ML estimates for possibly hypothetical materials (not calculations)

When monoclinic La2NSeF (C2/m) is calculated with ML-r2SCAN and HSE06, the static relative permittivity is 18.1.

We ran ML-r2SCAN on orthorhombic Y3Ga2 (Immm) and found that its shear modulus G is 39.1 GPa.

When F on O's site in BaBi2O4 (C2/m) (in the growth that favours it most) is calculated with ML-r2SCAN+rVV10 with HSE06 band edges (remark: further charges may be stable), the midgap formation energy is -0.05 eV.

We ran ML-r2SCAN on a neutral vacant Al site in trigonal Sr3CaAl8 (P3m1) (Al-rich) and found that its formation enthalpy is 1.18 eV.

We ran ML-r2SCAN on the (103) surface plane of tetragonal Yb7MnAl18Au14 (I4/mmm) and found that its E_surf is 1.25 J m-2.

When ZnAlSbTe (Cc) is calculated with ML-G0W0 with spin-orbit coupling, the predicted band gap E_g is 2.12 eV.

When trigonal InGaWO6 (P-31c) is calculated with ML-r2SCAN, the static relative permittivity is 27.1.

When the (101) surface plane of tetragonal MgPd4Au4 (I4/mmm) is calculated with ML-RPBE, the adsorption energy of atomic oxygen at the GGA-RPBE level is 1.49 eV.